Approximate values from a learned model (not first-principles results).

1. (130)-oriented Cu$_{2}$MnSr$_{2}$Ti surface in Cmmm, #65: ML-r2SCAN electron work function 2.82 eV
2. (211)-oriented Ba$_{16}$FO$_{15}$ surface in Im-3m, #229: ML-r2SCAN electron work function 2.18 eV
3. (100)-oriented AlHfPt surface in Pnma, #62: ML-r2SCAN electron work function 3.30 eV
4. (001)-oriented In$_{2}$Sc$_{2}$Zn surface in I4/mmm, #139: ML-r2SCAN+rVV10 electron work function 3.98 eV
5. (0001)-oriented Ag$_{2}$B$_{2}$MgNaPt$_{6}$ surface in P6/mmm, #191: ML-r2SCAN electron work function 3.83 eV
6. Ho3In4Sn4 in Immm, (121) surface: ML-r2SCAN electron work function 4.02 eV
7. (010)-oriented IrSi$_{2}$Y$_{2}$ surface in C2/m, #12: ML-r2SCAN electron work function 3.78 eV
8. (100)-oriented Cr$_{3}$Ir$_{2}$OTa surface in Fd-3m, #227: ML-r2SCAN electron work function 4.10 eV